Within ML-r²SCAN+rVV10, amorphous Si67Al23Zr10 oxynitride with 13% N (remark: a learned potential made the glass) is found to have a ΔE_form of -2.8 eV atom⁻¹.

Within ML-DFT-r2SCAN, Co42Fe34Hf15W9 metallic glass (remark: a learned potential made the glass) is found to have a ΔE_form of 0.1 eV atom⁻¹.

Within ML-r²SCAN+rVV10, a-(SnO2)0.59(Al2O3)0.093(SiO2)0.186(ZnO)0.131 (remark: a learned potential made the glass) is found to have a ΔE_form of -2.1 eV atom⁻¹.

Fe55Co18Ta10B17 metallic glass was studied in ML-DFT-r2SCAN (remark: a learned potential made the glass), where its ΔE_form equals 0.0 eV atom⁻¹.

Within ML-r²SCAN+rVV10, a-(Ga2O3)0.333(In2O3)0.182(GeO2)0.364(SnO2)0.121 (remark: a learned potential made the glass) is found to have a ΔE_form of -1.9 eV atom⁻¹.

Within ML-r²SCAN+rVV10, a-(Bi2O3)0.483(Y2O3)0.241(HfO2)0.276 (remark: a learned potential made the glass) is found to have a ΔE_form of -2.5 eV atom⁻¹.

a-Bi17Si17Te15Se51 was studied in ML-r²SCAN+rVV10 (remark: a learned potential made the glass), where its ΔE_form equals -0.3 eV atom⁻¹.

Within ML-r²SCAN+rVV10, amorphous Si19Ge15Se49Te17 (remark: a learned potential made the glass) is found to have a ΔE_form of -0.2 eV atom⁻¹.

Within ML-r²SCAN+rVV10, amorphous Sb5Te95 (remark: a learned potential made the glass) is found to have a ΔE_form of 0.1 eV atom⁻¹.

a-(HfO2)0.635(La2O3)0.147(SiO2)0.188(Al2O3)0.029 was studied in ML-r²SCAN+rVV10 (remark: a learned potential made the glass), where its ΔE_form equals -3.6 eV atom⁻¹.

Within ML-r²SCAN+rVV10, amorphous Al78B22 oxynitride with 18% N (remark: a learned potential made the glass) is found to have a ΔE_form of -2.7 eV atom⁻¹.

Within ML-r²SCAN+rVV10, a-(SiO2)0.693(Ta2O5)0.196(Ga2O3)0.111 (remark: a learned potential made the glass) is found to have a ΔE_form of -2.8 eV atom⁻¹.

Within ML-r²SCAN+rVV10, amorphous In80Si14Ag6 oxide (remark: a learned potential made the glass) is found to have a ΔE_form of -1.9 eV atom⁻¹.

amorphous Co39La32Ta29 oxide was studied in ML-r²SCAN+rVV10 (remark: a learned potential made the glass), where its ΔE_form equals -3.0 eV atom⁻¹.

a-Co33Si51H16 (2.864 g/cc) was studied in ML-r²SCAN+rVV10 (remark: a learned potential made the glass), where its ΔE_form equals 0.0 eV atom⁻¹.

Within ML-DFT-r2SCAN, Fe76Nb8B16 metallic glass (remark: a learned potential made the glass) is found to have a ΔE_form of 0.1 eV atom⁻¹.

a-(Al2O3)0.292(SiO2)0.462(B2O3)0.169(K2O)0.077 was studied in ML-r²SCAN+rVV10 (remark: a learned potential made the glass), where its ΔE_form equals -2.9 eV atom⁻¹.

a-Ge56Si21Te23 was studied in ML-r²SCAN+rVV10 (remark: a learned potential made the glass), where its ΔE_form equals 0.1 eV atom⁻¹.

Within ML-r²SCAN+rVV10, a-B54H46 (at.%, 1.771 g/cc) (remark: a learned potential made the glass) is found to have a ΔE_form of 0.0 eV atom⁻¹.

amorphous Ge27Ga25Se40S8 was studied in ML-r²SCAN+rVV10 (remark: a learned potential made the glass), where its ΔE_form equals -0.3 eV atom⁻¹.

amorphous Zn60Bi40 oxide was studied in ML-r²SCAN+rVV10 (remark: a learned potential made the glass), where its ΔE_form equals -1.4 eV atom⁻¹.

Within ML-r²SCAN+rVV10, a-(SiO2)0.602(SrO)0.194(HfO2)0.184(B2O3)0.02 (remark: a learned potential made the glass) is found to have a ΔE_form of -3.2 eV atom⁻¹.

Within ML-r²SCAN+rVV10, a-As16Sb16S68 (remark: a learned potential made the glass) is found to have a ΔE_form of -0.1 eV atom⁻¹.

Within ML-r²SCAN+rVV10, a-Sc0.92La0.08O0.734N0.51 (remark: a learned potential made the glass) is found to have a ΔE_form of -2.9 eV atom⁻¹.